Estimated by a model fitted to DFT

| Crystal | Method | Remark | Work of separation [J/m²] |
|---|---|---|---|
| orthorhombic scandium digermanide (001) on a cubic yttrium dodecaboride (100) substrate | ML-estimated r2SCAN+rVV10 | - | 2.38 |
| interface between strontium(111) and rhodium silicide (001) (FeSi structure) | ML-estimated r2SCAN+rVV10 | this method has passed no lab check, and failed one on pairs that react | 1.97 |
| orthorhombic perovskite SrNbO3(010) on a rock-salt nickel oxide (100) substrate | ML-estimated r2SCAN+rVV10 | this method failed a lab check: work of separation | 2.42 |
| monoclinic Nb2Se3(10-1) on a cubic magnesium aluminate (110) substrate | ML-estimated r2SCAN+rVV10 | this method failed a lab check: work of separation | 0.62 |
| cubic scandium monoselenide (100) on a cubic gallium arsenide (100) substrate | ML-estimated r2SCAN+rVV10 | this method failed a lab check: work of separation | 1.24 |
| rhombohedral Pt2Te3(0001) on a tetragonal Nb4O5(101) substrate | ML-estimated r2SCAN+rVV10 | - | 1.15 |
| P63/mcm Y5Ge3(10-10) on Fm-3m KCl(100) | ML-estimated r2SCAN+rVV10 | this method failed a lab check: work of separation | 0.57 |
| I-42m Ag2BaGeS4(001) on Pm-3m SrZrO3(100) | ML-estimated r2SCAN+rVV10 | - | 0.65 |
| cubic MgAu(100) on an α-Al(111) substrate | ML-estimated r2SCAN+rVV10 | - | 2.21 |
| I41md TaAs(101) on R-3m PtCoO2(01-12) | ML-estimated r2SCAN+rVV10 | - | 2.72 |
| tetragonal hafnium dihydride (101) on a tetragonal tin(101) substrate | ML-estimated r2SCAN+rVV10 | - | 1.89 |
| orthorhombic iron monoboride (110) on a body-centered cubic lithium(110) substrate | ML-estimated r2SCAN+rVV10 | - | 1.96 |
| tetragonal copper dialuminide (101) on a rhombohedral KLaO2(10-14) substrate | ML-estimated r2SCAN+rVV10 | this method failed a lab check: work of separation | 0.94 |
| I4/mmm In(110) on I41/a CaMoO4(101) | ML-estimated r2SCAN+rVV10 | this method failed a lab check: work of separation | 0.5 |
| P63/mmc Ti(10-10) on I-42d AgGaS2(101) | ML-estimated r2SCAN+rVV10 | this method failed a lab check: work of separation | 3.38 |
| interface between iridium(001) and tantalum pentoxide (111) (B-type pentoxide structure) | ML-estimated r2SCAN+rVV10 | this method failed a lab check: a work of adhesion's change between two substrates | 1.39 |
| full-Heusler Co2FeAl(110) on a cubic lanthanum dihydride (110) substrate | ML-estimated r2SCAN+rVV10 | - | 2.08 |
| hexagonal close-packed osmium(0001) on an α-GaF3(0001) substrate | ML-estimated r2SCAN+rVV10 | this method failed a lab check: work of separation | 1.83 |
| interface between rhodium(111) and magnesium gallate (001) (spinel structure) | ML-estimated r2SCAN+rVV10 | this method failed a lab check: a work of adhesion's change between two substrates | 1.18 |
| Pnnm CrB4(101) on P63/mmc PtSb(10-10) | ML-estimated r2SCAN+rVV10 | - | 1.62 |
| Pb(111) on YPO4(100) (zircon structure) | ML-estimated r2SCAN+rVV10 | this method failed a lab check: a work of adhesion's change between two substrates | 0.44 |
| cubic cadmium sulfide (110) on a cubic cesium bromide (110) substrate | ML-estimated r2SCAN+rVV10 | - | 0.46 |
| bct indium(101) on a trigonal MgBe2N2(0001) substrate | ML-estimated r2SCAN+rVV10 | this method failed a lab check: work of separation | 0.45 |
| interface between thallium(0001) and lithium oxide (110) (antifluorite structure) | ML-estimated r2SCAN+rVV10 | this method failed a lab check: a work of adhesion's change between two substrates | 0.53 |